# Learned estimates of DFT results

[an ML model of the study of adsorption in HSE06 (starting from r²SCAN's structures)] C5H5NO5S in P2_12_12_1, orthorhombic, (110) slab: Ead of S using HSE06 = 0.92 eV
[ML-RPBE] Zr6NbPd5 in Immm, (001) surface: adsorption energy of atomic hydrogen at the GGA-RPBE level = -0.72 eV
[ML-RPBE] Ta2CoSi2 in C2/m, (001) surface: adsorption energy of atomic oxygen at the GGA-RPBE level = -1.24 eV
[ML-DFT (r2SCAN)] Hf-Ti compound HfTi in Pm-3m, cubic, (111) slab: F adsorption energy (r2SCAN) = -2.97 eV
[ML-RPBE] Mn3Cu2 in C2/m, (100) surface: adsorption energy of atomic hydrogen at the GGA-RPBE level = -0.34 eV
[ML-RPBE] Cu, (111) slab: adsorption energy of atomic hydrogen at the GGA-RPBE level = -0.08 eV
[ML-RPBE] nickel tin phosphide (NiSnP) in F-43m, cubic, (111) slab: RPBE Ead(CO) = -0.36 eV
[ML-RPBE] Mn3FeSi4 in R3, (11-20) surface: adsorption energy of atomic nitrogen at the GGA-RPBE level = -0.31 eV